Q: What does ML-r2SCAN+rVV10 give for Bi7TiSi8O28 [P1] (remark: without LO-TO splitting)?
A: The highest phonon wavenumber at q = 0 (without LO–TO splitting) is 1083 cm^-1.

Task: estimate the ML-HSEsol result for KAgCdS2 [P2/c] (remark: without LO-TO splitting).
Answer: highest phonon wavenumber at q = 0 (without LO–TO splitting) 332 cm^-1